Crystal, Space group, Method, Static dielectric constant
Ga7RhTi8O28, P1, ML-r2SCAN meta-GGA, 14.4
Rb3Hg2ZnF9, P-3m1, ML-r²SCAN and HSE06, 10.5
Ca1 Cu6 Hf3 La2 S12, "I222, No. 23", ML-r2SCAN meta-GGA, 16.9
Cs2 Te2, "P-62m, No. 189", ML-r²SCAN and r²SCAN+rVV10, 6.12
potassium trifluoroberyllate, "Pm-3m, No. 221", ML-r2SCAN meta-GGA, 6.12
barium hexafluoropalladate, "R-3, No. 148", ML-r2SCAN meta-GGA, 7.4
sodium periodate, "Cmcm, No. 63", ML-r2SCAN meta-GGA, 5.86
BaSrLiAgAs2, Pmn21, ML-r2SCAN meta-GGA, 18.6